Crystal; Symmetry; System; Method; Remark; Result
CaZn3O4 (calcium zinc oxide); #31; N-for-O substitution, growth conditions most conducive to defect formation; ML-r²SCAN with HSE06 band edges; further charges may be stable; formation energy with Fermi level in mid gap 2.5 eV
HgZn2S3; Cc; Hg vacancy, in the growth that favours it most; ML-r²SCAN+rVV10 with HSE06 band edges; further charges may be stable; formation energy with Fermi level in mid gap 1.6 eV
Ba3MgSe4 (barium magnesium selenide); #121; Ba-on-Mg antisite defect, growth conditions most conducive to defect formation; ML-r²SCAN with HSE06 band edges; further charges may be stable; formation energy with Fermi level in mid gap 1.3 eV
Ga5 P3 Se3; #25; interstitial H atom, growth conditions most conducive to defect formation; ML-r²SCAN with HSE06 band edges; further charges may be stable; formation energy with Fermi level in mid gap 1.2 eV
ordered Cd0.5Mg0.5Se; #122; Se-site vacancy, growth conditions most conducive to defect formation; ML-r²SCAN+rVV10 with HSE06 band edges; further charges may be stable; formation energy with Fermi level in mid gap 1.8 eV
LaAg5F8 (lanthanum silver fluoride); #119; Eu-for-La substitution; an ML model of the study of a defect (r²SCAN, against HSE06's band edges); further charges may be stable; defect's formation energy in mid-gap, under the growth that favours it -0.1 eV
AgMg2AlSe4; I-42m; Mg vacancy, in the growth that favours it most; ML-r²SCAN+rVV10 with HSE06 band edges; further charges may be stable; formation energy with Fermi level in mid gap 1.3 eV
Sc2SnO5 (scandium tin oxide); #2; Ru-for-O substitution, growth conditions most conducive to defect formation; ML-r²SCAN+rVV10 with HSE06 band edges; further charges may be stable; formation energy with Fermi level in mid gap 4.0 eV